Estimated by a model fitted to DFT

1. P41212 SiO2(100) on Fm-3m PrN(100): ML-predicted r2SCAN+rVV10 work of separation 2.24 J/m²
2. NbGa₃(001) (I4/mmm)/strontium(0001) (P6₃/mmc): ML-predicted r2SCAN+rVV10 work of separation 1.9 J/m²
3. Pnma GdScO3(100) on Ia-3 La2O3(110): ML-predicted r2SCAN+rVV10 work of separation 1.47 J/m²
4. tungsten disilicide (101) (I4/mmm)/strontium zirconate (100) (Pm-3m): ML-predicted r2SCAN+rVV10 (remark: this method failed a lab check: work of separation) work of separation 1.85 J/m²
5. P4132 Ta3Al2C(100) on Pm-3m HoRh(100): ML-predicted r2SCAN+rVV10 work of separation 4.82 J/m²
6. P-3m1 SrZn2As2(0001) on I41/a BaMoO4(101): ML-predicted r2SCAN+rVV10 work of separation 0.6 J/m²
7. Pm-3m TaIr3(110) on P-6m2 WC(10-10): ML-predicted r2SCAN+rVV10 work of separation 5.29 J/m²
8. niobium diboride (10-11) (P6/mmm)/barium hexafluorogermanate (01-12) (R-3m): ML-predicted r2SCAN+rVV10 (remark: this method failed a lab check: work of separation) work of separation 0.66 J/m²